These calculated values have been blurred a little, so none is exact.

In approximate r2SCAN, the lowest energy found relative to the nearest-neighbour configuration for defects 4.57 Å apart in charge state +2 associated with the Al<sub>Zn</sub>–F<sub>O</sub> complex in B4 ZnO is -0.7 eV.
In the case of the ZnTe/Zn<sub>0.8125</sub>Hg<sub>0.1875</sub>Te heterojunction grown on ZnTe(001), the barrier height for holes going from ZnTe to Hg<sub>0.1875</sub>Zn<sub>0.8125</sub>Te from approximate HSE06+SOC is about 0.0 eV.
Estimated segregation energy normalized by the number of defects for a Σ9(114) grain boundary in Mo with S for its roomy atom (approximate r2SCAN (VASP, on a learned potential's structure, coarse mesh)): about -1.2 eV.
The entry for the Ba<sub>Hf</sub>–Y<sub>Hf</sub> complex in monoclinic HfO<sub>2</sub> (remark: Ba_Hf–Y_Hf(-1) has rearranged away from the named sites; the host may rearrange around Ba_Hf–Y_Hf(-1)) records the approximate HSE06 metastable E<sub>CBM</sub> - E(−2/−1) as about 3.33 eV.
The approximate r2SCAN number for the work of separation with slabs frozen at the interface geometry of a crystalline TaWN<sub>2</sub> gate electrode on amorphous ZrO<sub>2</sub>, with 4.5 interfacial O atoms per nm² (remark: a learned potential made the glass) is about 4.9 J m-2.
For the B<sub>Si</sub>–B<sub>Si</sub> complex in beta-Si<sub>3</sub>N<sub>4</sub>, the E(−2/−1) - E<sub>VBM</sub> expected from approximate PBE0 is about 2.58 eV.
For the zircon-type ZrSiO<sub>4</sub>(110)/hexagonal BaAgP(10-10) heterointerface, the approximate r2SCAN+rVV10 with HSE06 band edges barrier height for holes going from ZrSiO<sub>4</sub> to BaAgP is about -4.93 eV.
Going by approximate HSE06, the E<sub>bind</sub> (energy cost of separating the pair) for neutral defects for the N<sub>P</sub>–O<sub>P</sub> complex in zinc-blende GaP should be about -0.07 eV.
The entry for Si-site In at the junction of amorphous Ti<sub>0.50</sub>Si<sub>0.50</sub> with Si (sample no. 11, layer 4, site no. 4, local environment: 1 Ti, 4 Si) records the approximate r2SCAN (VASP, relaxed, spin orbit: False) segregation energy with respect to a bulk site as about -0.94 eV.
